Provenance: each value below was estimated by a machine-learned model emulating the named method, and none was calculated or measured. Some random noise has been added.

Checked the ML-predicted r2SCAN bulk-to-interface segregation energy for Al occupying one Ge site at the interface between Nb3Ge and Ge(110) (remark: an idealized interface) and got about -0.6 eV.
In ML-predicted r2SCAN, the segregation energy per atom (most stable interface position minus a position inside the semiconductor) associated with substitutional Be sitting between the Pd (fcc) film and the Si(001) surface (remark: an idealized interface) is -2.3 eV.
At the ML-predicted r2SCAN level, the interfacial dopant segregation energy for one Fe atom in an interstitial position placed at the VRh (relaxed from COD 1523175)-on-Si(001) interface (remark: an idealized interface) is -2.6 eV.
The value we adopt for the ML-predicted r2SCAN segregation energy (negative when the best interface site is more stable than a site inside the semiconductor) of the BaSi/Si(001) heterointerface hosting substitutional Ge (remark: an idealized interface) is -0.1 eV.
The ML-predicted r2SCAN number for the interface segregation energy of C on a host lattice site at the boundary between Si(001) and a film of a-HfTiO4 (remark: an idealized interface; a learned potential made the glass) is about -0.9 eV.
In the ML-predicted r2SCAN description of Se at a site normally held by Si at the SiGe(110) face beneath a layer of Ti5Ge3 (Mn5Si3 type) (remark: an idealized interface), the minimum segregation energy (interface minus semiconductor interior, at the most favourable site) is -2.4 eV.
Applied to a-ErLaO3 on Si(001) with the O_i defect at the interface (remark: an idealized interface; a learned potential made the glass), ML-predicted r2SCAN gives the segregation energy (final minus initial energy as the dopant leaves the semiconductor interior for the best interface site) as about -1.12 eV.
In ML-predicted r2SCAN, the solute segregation energy (energy with the dopant at its preferred interface site less that with it in the semiconductor) associated with substitutional Se on the Si site at the interface that Si(001) forms with a-B0.9Hf0.1O1.55 (remark: an idealized interface; a learned potential made the glass) is about -0.86 eV.
ML-predicted r2SCAN | the Au_i defect in the interfacial region of a-Hf0.6Mg0.4O1.6/Si(001) (remark: an idealized interface; a learned potential made the glass) | dopant segregation energy | -1.87 eV
Question: For the NiP/Si(110) interface with Sc at an interstitial site (remark: an idealized interface), what is the interface segregation energy (referenced to the dopant inside the semiconductor, negative if the best interface site attracts it) in ML-predicted r2SCAN? Answer: -3.0 eV.
Based on ML-predicted r2SCAN, the segregation energy (best interface site versus semiconductor bulk, negative values favour pile-up) for the Li_i defect where a-CaO meets Si(001) (remark: an idealized interface; a learned potential made the glass) is estimated at -1.00 eV.
The ML-predicted r2SCAN number for the segregation energy (negative when the best interface site is more stable than a site inside the semiconductor) of the Sn_Ge substitutional defect located at the Ge(001)/a-TiO2 boundary (remark: an idealized interface; a learned potential made the glass) is -0.24 eV.
Question: For ZrIr2 on Si(001) with substitutional Ga on the Si site at the interface (remark: an idealized interface), what is the dopant segregation energy (positive if the dopant prefers the semiconductor interior to every interface site) in ML-predicted r2SCAN? Answer: about -1.1 eV.
